Estimated by a model fitted to DFT

Task: estimate the ML-estimated r2SCAN+rVV10 result for a HfRu(110)/BaPd(010) stack.
Answer: work of separation 1.97 J/m²

Task: estimate the ML-estimated r2SCAN+rVV10 result for a BiTi8O7(010)/SiSe2(010) stack (remark: this method failed a lab check: work of separation).
Answer: work of separation 0.46 J/m²

Q: What does ML-estimated r2SCAN+rVV10 give for an Al4C3(0001)/BaF2(111) stack?
A: The work of separation is 0.62 J/m².

Task: estimate the ML-estimated r2SCAN+rVV10 result for Cu3Au(111) on YAlO3(001) (remark: this method failed a lab check: a work of adhesion's change between two substrates).
Answer: work of separation 1.06 J/m²

Q: What does ML-estimated r2SCAN+rVV10 give for a rhombohedral MoS2(0001)/wurtzite CuI(10-10) stack?
A: The work of separation is 0.24 J/m².

Task: estimate the ML-estimated r2SCAN+rVV10 result for a bcc W(100)/SnO2(100) stack (remark: this method failed a lab check: work of separation).
Answer: work of separation 3.88 J/m²

Task: estimate the ML-estimated r2SCAN+rVV10 result for a Pt6Si5(001)/FePt(100) stack.
Answer: work of separation 4 J/m²

Q: What does ML-estimated r2SCAN+rVV10 give for a Pt3Si(10-1)/CuGaSe2(110) stack (remark: this method failed a lab check: work of separation)?
A: The work of separation is 1.43 J/m².

Task: estimate the ML-estimated r2SCAN+rVV10 result for a Pd4S(100)/NbIr(101) stack.
Answer: work of separation 4.34 J/m²

Task: estimate the ML-estimated r2SCAN+rVV10 result for P21/m Ta2Se3(10-1) on I4/mcm Co2B(101).
Answer: work of separation 1.51 J/m²

Q: What does ML-estimated r2SCAN+rVV10 give for a TaRu(110)/TaN(10-10) (P-62m) stack?
A: The work of separation is 4.71 J/m².

Task: estimate the ML-estimated r2SCAN+rVV10 result for Li(110) on Al-ended LiAlO2(101) (γ-LiAlO2 structure) (remark: this method failed a lab check: a work of adhesion's change between two substrates).
Answer: work of separation 1.98 J/m²

Q: What does ML-estimated r2SCAN+rVV10 give for a TaMoN(001)/NbRh3(111) stack?
A: The work of separation is 2.7 J/m².

Task: estimate the ML-estimated r2SCAN+rVV10 result for a CrB(111)/PaIr3(100) stack.
Answer: work of separation 4.79 J/m²

Task: estimate the ML-estimated r2SCAN+rVV10 result for a PrN(100)/hexagonal CdSe(11-20) stack.
Answer: work of separation 0.61 J/m²

Q: What does ML-estimated r2SCAN+rVV10 give for a ZrCl2(0001)/KMgF3(100) stack?
A: The work of separation is 0.22 J/m².